Machine-learning estimates, not calculations

At the ML-predicted r2SCAN level, Ba_i carrying total charge +2 in HfO2 (monoclinic) shows a hopping barrier for long-range diffusion of 2.14 eV. According to ML-predicted HSE06, F on C's site next to Sc on C's site in 3C-SiC (F-43m) (remark: shallow levels aren't counted) has a CBM-referenced depth of ε(+1/0) of 0.69 eV.